# Output of a DFT surrogate for real and hypothetical materials

[ML-r²SCAN, quasi-harmonic to first order] orthorhombic dicalcium germanate (space group Pccn, No. 56): r2SCAN-calculated average linear thermal expansivity at T = 300 K = 8.6 ×10⁻⁶ K⁻¹
[ML-GW (G₀W₀@r²SCAN)] C6H14O4N4S (space group C2/c): estimated bandgap energy = 7.09 eV
[ML-HSE06] SrHfO3 (space group P21/c), (100) surface, from the bulk band edges: ionization energy = 7.05 eV
[ML-r²SCAN] Fe42B44Nb14 glass (remark: a learned potential made the glass): density (d) = 7.02 g/cc
[an ML model of a dielectric-dependent hybrid + spin-orbit coupling] β-Al0.25In0.5Ga1.25O3/β-AlxIn1−xGaO3 (x = 0.5), (001) orientation, at the in-plane lattice constant of β-Al1.25Ga0.75O3 (remark: this method failed a lab check): ΔEv (β-Al0.25In0.5Ga1.25O3 relative to β-Al0.5In0.5GaO3) = -0.05 eV
[ML-r²SCAN+rVV10 with HSE06 band edges] cubic TaAu3S4 (space group P-43m, No. 215), V_Ta defect, in the growth environment that most promotes this defect (remark: further charges may be stable): defect formation enthalpy with the Fermi energy at midgap = 2.43 eV
[ML-r²SCAN] triclinic TlMoLaO6 (space group P-1, No. 2): G-modulus = 33.4 GPa
[ML-r²SCAN] rhombohedral Si3TiCo4 (space group R-3m, No. 166): G-modulus = 106 GPa
[ML-r²SCAN+rVV10 with HSE06 band edges] Cu(111) on rock salt-type SrO(001): barrier height ΦBn = 2.49 eV
[ML-r²SCANh] orthorhombic Hf2Ca3O7 (space group Cmc21, No. 36) (remark: without LO-TO splitting): highest-frequency Γ mode without LO–TO splitting = 775 cm-1
[ML-r²SCAN+rVV10] As22S78 glass (remark: a learned potential made the glass): density (d) = 2.56 g/cc
[ML-r²SCAN] tetragonal HgCu2GeTe4 (space group I-42m, No. 121): enthalpy of formation = -0.15 eV/atom
[ML-r²SCAN] gold in aluminum at 650 K: grain boundary segregation free energy = -0.44 eV
[ML-r²SCAN] ScAl7P8 (space group P3m1), Sc and P on each other's sites, charge: 0: formation energy of a close antisite pair = 4.99 eV
[ML-r²SCAN] AlZr3N2 (space group P63/mmc), neutral Al vacancy, Al-rich: energy of formation = 3.29 eV
[ML-r²SCAN] MgAl2HfN4 (space group I-42m), (102) surface: ionization energy = 4.58 eV
[ML-HSE06] tetragonal arsenic anhydride, Cl_O defect (remark: further charges may be stable): (0/+) charge transition level above the VBM = 3.39 eV
[ML-r²SCAN] Na6Ti2SeO9 (space group P21): hole mass = 13.0 mₑ
[ML-r²SCAN with HSE06 band edges] Zn2SnSiP4 (space group I-4), Al on Si's site (remark: further charges may be stable): (-/0) charge transition level above the VBM = 0.04 eV
[ML-r²SCAN] Pd5B2 contact to Si(001), with Te segregation: interfacial energy = 0.30 J m⁻²
[ML-r²SCAN] Mg2SnGeS4 (space group P31): estimated bandgap energy = 1.57 eV
[ML-r²SCANh] NaNdW2O8 (space group I-4) (remark: without LO-TO splitting): highest-frequency Γ mode without LO–TO splitting = 947 cm-1
[ML-r²SCAN] CsBe2ScF8 (space group R-3), neutral Sc vacancy, Sc-rich: energy of formation = 16.49 eV
[ML-r²SCAN+rVV10] 49.3Ta2O5–35.8GeO2–14.9TiO2 glass (mol%) (remark: a learned potential made the glass): energy of formation = -2.76 eV/atom
[ML-r²SCAN] Ti4C3Pd (space group Pm-3m) (remark: without LO-TO splitting): highest-frequency Γ mode without LO–TO splitting = 644 cm-1
[ML-r²SCAN+rVV10] monoclinic P12H4Cl4Se4 (space group P21/c, No. 14): hole mass = 1.93 mₑ
[ML-HSE06] monoclinic AuBi2AgS3I2 (space group P21/m, No. 11): estimated bandgap energy = 1.41 eV
[ML-r²SCAN] YIr/a-ZrO2 stack, with 2 interfacial O atoms per nm² (remark: a learned potential made the glass; this method failed a lab check): metal gate effective work function = 3.61 eV
[ML-r²SCAN] LaV4Ge8 (space group I-4m2): estimated bandgap energy = 0.00 eV
[ML-r²SCAN] tetragonal ZnNa2GeTe4 (space group I-42m, No. 121): G-modulus = 9.8 GPa
[ML-r²SCAN] orthorhombic Pd3Dy3P8 (space group Immm, No. 71), (1 0 0) face: work function = 4.39 eV
[ML-r²SCAN] orthorhombic CuNi2Sr2 (space group Imm2, No. 44): bulk modulus B = 52 GPa